Machine-learning estimates, not calculations

1. GaGeTe(0001) [R-3m] on top of KAuO2(001) [Pmmm]: ML-estimated r2SCAN+rVV10 work of separation 0.19 J/m^2
2. LaZn5(10-10) [P6/mmm] on top of Zr5Al3C(10-10) [P63/mcm]: ML-estimated r2SCAN+rVV10 work of separation 2.8 J/m^2
3. Fm-3m Cu(100) on Fm-3m Th(111): ML-estimated r2SCAN+rVV10 work of separation 3.02 J/m^2
4. P-3m1 SiTe2(0001) on R-3m Sb(0001): ML-estimated r2SCAN+rVV10 work of separation 0.29 J/m^2
5. R-3m RbHoSe2(0001) on P-3m1 Ac2O3(0001): ML-estimated r2SCAN+rVV10 work of separation 0.16 J/m^2
6. Pr(0001) [P63/mmc] on top of TiSi2(001) [Fddd]: ML-estimated r2SCAN+rVV10 work of separation 2.75 J/m^2
7. MgAg(111) [Pm-3m] on top of PrH2(110) [Fm-3m]: ML-estimated r2SCAN+rVV10 work of separation 1.39 J/m^2
8. LaSb(100) [Fm-3m] on top of Au(111) [Fm-3m]: ML-estimated r2SCAN+rVV10 work of separation 1.56 J/m^2
9. YNi2(110) [Fd-3m] on top of BaSnF6(01-12) [R-3]: ML-estimated r2SCAN+rVV10 (remark: this method failed a lab check: work of separation) work of separation 3.1 J/m^2
10. Pnnm CaCl2(010) on F-43m CdSe(110): ML-estimated r2SCAN+rVV10 work of separation 0.76 J/m^2
11. CaSnO3(01-12) [R-3] on top of InAs(110) [F-43m]: ML-estimated r2SCAN+rVV10 work of separation 0.66 J/m^2
12. Pt(110) [Fm-3m] on top of SnO2(100) [P42/mnm]: ML-estimated r2SCAN+rVV10 (remark: this method failed a lab check: work of separation) work of separation 1.64 J/m^2
13. Pd(100) [Fm-3m] on top of SiTe2(0001) [P-3m1]: ML-estimated r2SCAN+rVV10 work of separation 2.35 J/m^2
14. BaSnO3(100) [Pm-3m] on top of Cu2CdGeSe4(001) [I-42m]: ML-estimated r2SCAN+rVV10 work of separation 0.74 J/m^2
15. ScPd3(110) [Pm-3m] on top of In(101) [I4/mmm]: ML-estimated r2SCAN+rVV10 work of separation 2.99 J/m^2
16. Fm-3m Co2FeSi(111) on Pm-3m LaSn3(110): ML-estimated r2SCAN+rVV10 work of separation 3.03 J/m^2
17. Cu3Sn(100) [Pmmn] on top of RuAl(110) [Pm-3m]: ML-estimated r2SCAN+rVV10 work of separation 3.33 J/m^2
18. B6As(10-11) [R-3m] on top of Rb2S(110) [Fm-3m]: ML-estimated r2SCAN+rVV10 work of separation 0.89 J/m^2
19. InSe(0001) [R3m] on top of PbBr2(001) [Pnma]: ML-estimated r2SCAN+rVV10 work of separation 0.19 J/m^2
20. YAg(110) [Pm-3m] on top of GaGeTe(0001) [R-3m]: ML-estimated r2SCAN+rVV10 (remark: this method failed a lab check: work of separation) work of separation 0.91 J/m^2
21. WSi2(001) [I4/mmm] on top of BeF2(10-11) [P3121]: ML-estimated r2SCAN+rVV10 (remark: this method failed a lab check: work of separation) work of separation 1.01 J/m^2
22. In(101) on TaN-ended TaN(11−21) (ε-TaN structure): ML-estimated r2SCAN+rVV10 (remark: this method has passed no lab check, and failed one on pairs that react) work of separation 1.84 J/m^2
23. La2BiO2(101) [I4/mmm] on top of SrCaGe(101) [Pnma]: ML-estimated r2SCAN+rVV10 (remark: this method failed a lab check: work of separation) work of separation 1.35 J/m^2
24. Rh(100) [Fm-3m] on top of Ru5Si3(010) [Pbam]: ML-estimated r2SCAN+rVV10 work of separation 5.06 J/m^2
25. BeO2H2(001) [P212121] on top of CaTe(100) [Fm-3m]: ML-estimated r2SCAN+rVV10 work of separation 0.86 J/m^2
26. DyH2(110) [Fm-3m] on top of NbRu(101) [P4/mmm]: ML-estimated r2SCAN+rVV10 work of separation 2.53 J/m^2
27. NdCd(110) [Pm-3m] on top of CdCl2(0001) [R-3m]: ML-estimated r2SCAN+rVV10 (remark: this method failed a lab check: work of separation) work of separation 0.7 J/m^2
28. Ni(001) on Ta2C(0001) (anti-CdI2 structure): ML-estimated r2SCAN+rVV10 (remark: this method has passed no lab check, and failed one on pairs that react) work of separation 5.67 J/m^2
29. Ag3Sn(021) [Pmmn] on top of RuO2(100) [P42/mnm]: ML-estimated r2SCAN+rVV10 work of separation 1.21 J/m^2
30. Pt(110) [Fm-3m] on top of MnAl(201) [P4/mmm]: ML-estimated r2SCAN+rVV10 work of separation 5.5 J/m^2
31. TaAs(001) [I41md] on top of TiSi2(010) [Cmcm]: ML-estimated r2SCAN+rVV10 work of separation 4.25 J/m^2
32. CoSi(110) [P213] on top of In(101) [I4/mmm]: ML-estimated r2SCAN+rVV10 work of separation 1.55 J/m^2